In place of calculations or measurements, all entries below give a machine-learned model's estimate of what the named method would yield. Some random noise has been added.

With exchange and correlation described by estimated hybrid DFT (HSE06), the Eb for neutral pair from neutral constituents (energy released on pairing) for the vacancy-Mn pair (V_{Si}–Mn_{i}) in zincblende SiGe (ordered alloy phase) is 2.81 eV.
The predicted binding energy (positive if they attract) (between neutral defects) for nickel replacing germanium adjacent to niobium at an interstitial site in zincblende GeSi (ordered mixed crystal), using estimated hybrid DFT (HSE06), is about 2.3 eV.
The relaxed separation work that estimated r²SCAN+rVV10 assigns to the NiAl(110)/YF3(010) (β-YF3 structure) interface after the addition of Zr impurities at 1.2e15 cm⁻² (remark: this method failed a lab check: a work of adhesion's change between two substrates) is 1.0 J m-2.
Estimated r²SCAN+rVV10 separation energy per unit area (after relaxation, impurity kept on the side that minimizes the energy) for Pt3Sn(111) in contact with CaF2(111) (fluorite structure) across an interface containing Cl at a coverage of 1/4 ML (remark: this method failed a lab check: a work of adhesion's change between two substrates): about 0.3 J m-2.
Applied to an extra Au atom between lattice sites added to a monovacancy with one C substituted in its first shell in Ge (remark: all defects neutral), estimated hybrid DFT (HSE06) gives the incremental interstitial binding energy as 4.9 eV.
With exchange and correlation described by estimated DFT (r2SCAN), the bulk-to-interface segregation energy for interstitial Pd at the buried interface of a-Y0.8Al0.2O1.5-covered Si(001) (remark: an idealized interface; a learned potential made the glass) is about -1.06 eV.
Within estimated hybrid DFT (HSE06), the pair binding energy (neutral defects, positive means attraction) for N on O's site next to interstitial S in InGaZnO4 (P2/m, an ordered alloy) comes to 1.9 eV.
